Approximate values from a learned model for possibly hypothetical materials

With ML-DFT (r2SCAN), we obtain for Sc4Ni3HgSe4S3 (C2, No. 5) a heat of formation of -1.35 eV/atom. Calculations on the tantalum osmium carbide Ta4OsC3 (P63/mmc, No. 194) with ML-DFT (r2SCAN) yield a bulk modulus B of 313 GPa. With ML-r²SCAN+rVV10, we obtain for a-S31Se48Zr21 (remark: a learned potential made the glass) a per-atom formation energy of -0.76 eV/atom. Calculations on BeSiP2 (P-4m2, No. 115) (at 300 K) with ML-DFT (r2SCAN) yield an isotopically pure κ_ph of 165 W/mK. With ML-DFT (r2SCAN), we obtain for the lanthanum iron nickel arsenide La6Fe4Ni20As9 (P321, No. 150) a bulk modulus B of 130 GPa. With ML-r²SCAN with hybrid band edges, we obtain for amorphous Hf0.6Al0.4O1.8 on monolayer WS2 (remark: a learned potential made the glass; this method failed a lab check) a conduction band offset (barrier for electrons) of 1.97 eV. With ML-DFT (r2SCAN), we obtain for a (1 1 0)-oriented surface of ErCd intermetallic (Pm-3m, No. 221) a γ_surf of 1.12 J/m^2. Calculations on SrGe4O9 (P-6c2) with ML-DFT (r2SCAN) yield a bulk modulus B of 117 GPa. With ML-r²SCAN+rVV10 with HSE06 band edges, we obtain for Cu on Hf's site in Na2HfS3 (P21/m) (in the growth that favours it most) (remark: further charges may be stable) a formation energy for E_F in the middle of the band gap of 1.15 eV. With ML-r²SCAN+rVV10, we obtain for α-Al(110) on a body-centered cubic V(100) substrate (remark: this method failed a lab check) a work of separation of 3.75 J/m^2. With ML-DFT (r2SCAN), we obtain for a (1 0 1)-oriented surface of rubidium silver telluride RbAgTe (Pmma, No. 51) an ionization potential of 3.92 eV. With ML-r²SCAN with HSE06 band edges, we obtain for the point defect N_{S} in CuGePS (R3m, No. 160) (in the growth that favours it most) (remark: further charges may be stable) a formation energy for E_F in the middle of the band gap of 2.30 eV. Calculations on the interface of Zn0.5625Mg0.4375S0.3125Se0.6875 with InAlP (In fraction 0.0625) grown on GaAs(001) with ML-HSE06 + spin-orbit coupling (remark: this method failed a lab check) yield an E_v(Zn0.5625Mg0.4375S0.3125Se0.6875) - E_v(In0.0625Al0.9375P) of -0.65 eV. With ML-HSE06 + spin-orbit coupling, we obtain for the interface of In0.25Al0.75As0.75P0.25 with In0.25Al0.75As0.375Sb0.625 grown on In0.625Al0.375As(001) (remark: this method failed a lab check) an E_c(In0.25Al0.75As0.375Sb0.625) - E_c(In0.25Al0.75As0.75P0.25) of 0.37 eV. With ML-DFT (r2SCAN), we obtain for the titanium ruthenium silicide TiRuSi2 (Pmc21, No. 26) a G of 96 GPa. Calculations on La0.5Y0.5Al0.75Sc0.25O3/BiAl0.25Sc0.75O3 on NaNbO3(001) with an ML model of a dielectric-dependent hybrid + spin-orbit coupling (remark: this method failed a lab check) yield an E_v(La0.5Y0.5Al0.75Sc0.25O3) - E_v(BiAl0.25Sc0.75O3) of -1.22 eV. Calculations on the calcium nickel vanadium oxide Ca7Ni12VO32 (P1, No. 1) with ML-r²SCAN+U yield a G of 53 GPa. With ML-DFT (r2SCAN), we obtain for amorphous Si62B38 oxynitride with 31% N (remark: a learned potential made the glass) a static k value of 4.57. Calculations on a (0 1 1)-oriented surface of La3SiN2 (Pmmn, No. 59) with ML-r²SCAN+rVV10 yield a γ_surf of 0.96 J/m^2. Calculations on the manganese rhodium aluminum carbide MnRhAlC (P4mm, No. 99) with ML-DFT (r2SCAN) yield a heat of formation of -0.32 eV/atom. Calculations on Mo vacancy in Mo9O26Cl2 (Cm) (in the growth that favours it most) with ML-r²SCAN with HSE06 band edges (remark: further charges may be stable) yield a formation energy for E_F in the middle of the band gap of 6.23 eV. Calculations on the (110) surface of Pd2As (Cmmm) with ML-RPBE yield a hydrogen adsorption energy calculated with the RPBE functional of -0.03 eV. With ML-DFT (r2SCAN), we obtain for SrLaAuS3 (Cmcm) (at 300 K) an isotopically pure κ_ph of 0.94 W/mK. With ML-DFT (r2SCAN), we obtain for ScNi2Au intermetallic (P4/mmm, No. 123) an intraband plasma frequency of 2.60 eV.